Estimates from a network trained on simulations for materials that may not exist

Q: What does ML-r2SCAN give for Y$_{6}$Al$_{5}$Zn$_{23}$Ge (P$\bar{6}$m2)?
A: The 400–700 nm absorption cross section per volume of a sphere in water in the small-particle limit is 11.5 μm²/μm³.

Q: What does ML-r2SCAN give for BaLaMgAl$_{2}$Ga$_{4}$ (Cmmm)?
A: The 400–700 nm absorption cross section per volume of a sphere in water in the small-particle limit is 13.4 μm²/μm³.

Task: estimate the ML-r2SCAN result for YMgNiZn (F$\bar{4}$3m).
Answer: 400–700 nm absorption cross section per volume of a sphere in water in the small-particle limit 26.3 μm²/μm³

Task: estimate the ML-r2SCAN result for ThPd$_{5}$Ga$_{2}$ (I4/mmm).
Answer: 400–700 nm absorption cross section per volume of a sphere in water in the small-particle limit 11.6 μm²/μm³

Q: What does ML-r2SCAN give for Sr$_{2}$Cu$_{4}$AgAs$_{3}$ (P$\bar{4}$m2)?
A: The 400–700 nm absorption cross section per volume of a sphere in water in the small-particle limit is 16.2 μm²/μm³.

Q: What does ML-r2SCAN give for TmTa$_{3}$Al$_{8}$Ge$_{6}$B$_{8}$ (I$\bar{4}$m2)?
A: The 400–700 nm absorption cross section per volume of a sphere in water in the small-particle limit is 9.02 μm²/μm³.

Q: What does ML-r2SCAN give for ZrTa$_{2}$P (Imm2)?
A: The 400–700 nm absorption cross section per volume of a sphere in water in the small-particle limit is 12.1 μm²/μm³.

Task: estimate the ML-r2SCAN result for Zn4CoAl (Pmmm).
Answer: 400–700 nm absorption cross section per volume of a sphere in water in the small-particle limit 9.4 μm²/μm³

Q: What does ML-r2SCAN give for LaInGaP (Pmmm)?
A: The 400–700 nm absorption cross section per volume of a sphere in water in the small-particle limit is 17.2 μm²/μm³.

Task: estimate the ML-r2SCAN result for ZrMoB$_{3}$ (I4/mmm).
Answer: 400–700 nm absorption cross section per volume of a sphere in water in the small-particle limit 14.6 μm²/μm³

Task: estimate the ML-r2SCAN result for Mg$_{5}$ZnGa$_{9}$ (P4/mmm).
Answer: 400–700 nm absorption cross section per volume of a sphere in water in the small-particle limit 5.66 μm²/μm³

Task: estimate the ML-r2SCAN result for Y$_{5}$NS$_{4}$ (I4/mmm).
Answer: 400–700 nm absorption cross section per volume of a sphere in water in the small-particle limit 52.7 μm²/μm³

Q: What does ML-r2SCAN give for LaCuAg$_{2}$ (P4/mmm)?
A: The 400–700 nm absorption cross section per volume of a sphere in water in the small-particle limit is 25.0 μm²/μm³.

Q: What does ML-r²SCAN+rVV10 give for LaBi$_{2}$Ag$_{2}$O$_{4}$Se$_{2}$ (I4/mmm)?
A: The 400–700 nm absorption cross section per volume of a sphere in water in the small-particle limit is 4.91 μm²/μm³.

Task: estimate the ML-r2SCAN result for Zr$_{2}$Cu$_{2}$Ge$_{3}$ (Cmcm).
Answer: 400–700 nm absorption cross section per volume of a sphere in water in the small-particle limit 12.0 μm²/μm³

Q: What does ML-r2SCAN give for Ca2Cu4Ga5 (Immm)?
A: The 400–700 nm absorption cross section per volume of a sphere in water in the small-particle limit is 16.3 μm²/μm³.

Task: estimate the ML-r2SCAN result for Ca$_{2}$Al$_{4}$Zn$_{3}$Ga (P$\bar{4}$m2).
Answer: 400–700 nm absorption cross section per volume of a sphere in water in the small-particle limit 10.8 μm²/μm³

Q: What does ML-r2SCAN give for Ti$_{3}$PdC (Pm$\bar{3}$m)?
A: The 400–700 nm absorption cross section per volume of a sphere in water in the small-particle limit is 11.8 μm²/μm³.

Task: estimate the ML-r2SCAN result for Ag$_{2}$Ni$_{3}$Al (R$\bar{3}$m).
Answer: 400–700 nm absorption cross section per volume of a sphere in water in the small-particle limit 22.2 μm²/μm³

Task: estimate the ML-r2SCAN result for Er$_{4}$Sc$_{2}$InSn$_{4}$ (C2/m).
Answer: 400–700 nm absorption cross section per volume of a sphere in water in the small-particle limit 15.0 μm²/μm³

Task: estimate the ML-r2SCAN result for Cu7ZnTi2Sb2 (I4/mmm).
Answer: 400–700 nm absorption cross section per volume of a sphere in water in the small-particle limit 15.0 μm²/μm³

Task: estimate the ML-r2SCAN result for Ga$_{15}$Si$_{2}$Ge$_{28}$Pt$_{15}$ (C2/m).
Answer: 400–700 nm absorption cross section per volume of a sphere in water in the small-particle limit 11.2 μm²/μm³

Task: estimate the ML-r2SCAN result for ZnAu5Hf2B2 (#127).
Answer: 400–700 nm absorption cross section per volume of a sphere in water in the small-particle limit 16.3 μm²/μm³

Q: What does ML-r2SCAN give for Y$_{6}$Sc$_{3}$Pd$_{4}$Pt$_{2}$ (P1)?
A: The 400–700 nm absorption cross section per volume of a sphere in water in the small-particle limit is 23.1 μm²/μm³.

Task: estimate the ML-r2SCAN result for YPtZn (Pnma).
Answer: 400–700 nm absorption cross section per volume of a sphere in water in the small-particle limit 19.2 μm²/μm³

Task: estimate the ML-r2SCAN result for CaLa$_{2}$Sn$_{2}$ (P4/mbm).
Answer: 400–700 nm absorption cross section per volume of a sphere in water in the small-particle limit 16.4 μm²/μm³

Task: estimate the ML-r²SCAN+rVV10 result for BaSnW (P4/nmm).
Answer: 400–700 nm absorption cross section per volume of a sphere in water in the small-particle limit 13.5 μm²/μm³

Task: estimate the ML-r2SCAN result for SrIrNi$_{2}$ (R$\bar{3}$m).
Answer: 400–700 nm absorption cross section per volume of a sphere in water in the small-particle limit 16.1 μm²/μm³

Q: What does ML-r²SCAN+rVV10 give for Ga$_{4}$GeTe$_{3}$As$_{2}$S$_{2}$ (R$\bar{3}$m)?
A: The 400–700 nm absorption cross section per volume of a sphere in water in the small-particle limit is 7.12 μm²/μm³.

Task: estimate the ML-r2SCAN result for ZrCoAu (Cmcm).
Answer: 400–700 nm absorption cross section per volume of a sphere in water in the small-particle limit 11.3 μm²/μm³

Task: estimate the ML-r2SCAN result for Mn$_{2}$SnPd$_{4}$Ru$_{2}$Au$_{6}$ (C2/m).
Answer: 400–700 nm absorption cross section per volume of a sphere in water in the small-particle limit 15.2 μm²/μm³

Q: What does ML-r2SCAN give for Sc$_{2}$CuPd$_{3}$ (P4mm)?
A: The 400–700 nm absorption cross section per volume of a sphere in water in the small-particle limit is 15.3 μm²/μm³.